These calculated values have been blurred a little, so none is exact

* monoclinic ZrO2, nearest-neighbour configuration of the Hf_Zr substitutional defect and substitutional C on the O site: approximate HSE06 binding energy of the pair in charge state -2 0.2 eV
* silicon, nearest-neighbor pair of interstitial carbon and substitutional arsenic on the silicon sublattice: approximate HSE06 E_B (neutral) 0.33 eV
* wurtzite AlN [P63mc], Zr on the Al sublattice next to Zr on the Al sublattice: approximate HSE06 neutral complex dissociation energy 0.7 eV
* β-Ga2O3, substitutional Be on the Ga sublattice next to a Ca_Ga substitution: approximate HSE06 binding energy (positive if they attract) (between neutral defects) 1.13 eV
* alpha-GaN, Sc occupying one Ga site immediately neighbouring a single Cd atom replacing Ga: approximate HSE06 pair binding energy (Cd_Ga(-1) + Sc_Ga(0) → Cd_Ga–Sc_Ga(-1)) 0.26 eV
* bulk hexagonal BN, Al_B-B_N pair: approximate HSE06 binding energy (positive if they attract) (Al_B(0) + B_N(0) → Al_B–B_N(0)) 0.77 eV
* rock-salt MgO, nearest-neighbor pair of a Na_Mg substitution and a Na_Mg substitution: approximate HSE06 binding energy associated with Na_Mg(-1) + Na_Mg(-1) → Na_Mg–Na_Mg(-2) -0.52 eV
* alpha-Al2O3 [R-3c], C on O's site next to F on O's site: approximate HSE06 (remark: C_O–F_O(-1) has rearranged away from the named sites) complex binding energy for total charge -1 1.27 eV
* zinc-blende ZnSe [F-43m], first-neighbour pair formed by the N_Se substitutional defect and interstitial H: approximate HSE06 neutral binding energy 4.81 eV
* α-quartz SiO2, As_Si-Mg_Si complex: approximate HSE06 (remark: As_Si–Mg_Si(-3) has rearranged away from the named sites; the host may rearrange around As_Si–Mg_Si(-3); As_Si–Mg_Si(-3) may not be converged) binding energy of the complex formed via As_Si(-1) + Mg_Si(-2) → As_Si–Mg_Si(-3) -1.46 eV
* monoclinic HfO2, In_Hf-Zr_Hf pair: approximate HSE06 (remark: the host may rearrange around In_Hf(+1)) binding energy of the pair in charge state +1 -0.06 eV
* HfSiO4 [I41/amd], Al on Si's site next to Al on Si's site: approximate HSE06 (remark: the host may rearrange around Al_Si–Al_Si(+1)) pair binding energy (Al_Si(0) + Al_Si(+1) → Al_Si–Al_Si(+1)) 1.45 eV
* quartz-type GeO2, complex of a F_O substitution and substitutional silicon on the germanium sublattice: approximate HSE06 binding energy (positive if they attract) (between neutral defects) -0.02 eV
* zinc-blende AlAs [F-43m], V_As defect paired with one Te atom in place of a host As atom at nearest-neighbour distance: approximate HSE06 (remark: Te_As–v_As can rearrange into a lower defect) defect-pair binding energy for Te_As(+1) + v_As(-1) → Te_As–v_As(0) 1.08 eV
* Hf0.5Zr0.5O2 in hafnia's polar orthorhombic form, with Hf and Zr in alternate (001) planes, Ti on Hf's site next to interstitial H: approximate HSE06 binding energy for Ti_Hf(0) + H_i(+1) → Ti_Hf–H_i(+1) 0.28 eV
* 4H-SiC [P63mc], nearest-neighbor pair of S replacing a C atom and As replacing a Si atom: approximate HSE06 binding energy of the +1 complex 0.78 eV
* cubic Y2O3 [Ia-3], F on O's site next to F on O's site: approximate HSE06 complex binding energy for total charge +2 -0.01 eV
* wurtzite ZnO [P63mc], Cu-on-Zn substitution in the first coordination shell of Al on the Zn sublattice: approximate HSE06 binding energy (positive if they attract) (Al_Zn(+1) + Cu_Zn(0) → Al_Zn–Cu_Zn(+1)) 0.14 eV
* rhombohedral LaAlO3 [R-3c], N_O substitution beside a Hf_Al substitution: approximate HSE06 complex binding energy for total charge 0 1.04 eV
* beta-Si3N4, nearest-neighbour pair of interstitial O and Si occupying one N site: approximate HSE06 (remark: Si_N–O_i(+3) can rearrange into a lower defect; the host may rearrange around Si_N–O_i(+3); Si_N–O_i can rearrange into a lower defect) binding energy (positive if they attract) (Fermi level at the valence band's top) 4.48 eV
* bulk 2H-WS2, Mo on W's site next to interstitial H: approximate HSE06 pair binding energy at total charge +1 0.25 eV
* crystalline InGaZnO4, with Ga and Zn ordered in rows, Sn_Ga substitutional defect and substitutional Ga on the Zn site side by side: approximate HSE06 binding energy when E_F lies at the valence band's top -0.27 eV
* cubic BAs, first-neighbour pair formed by Si substituting for As and a single Si atom replacing B: approximate HSE06 reaction energy gain for Si_As(-1) + Si_B(+1) → Si_As–Si_B(0) 0.74 eV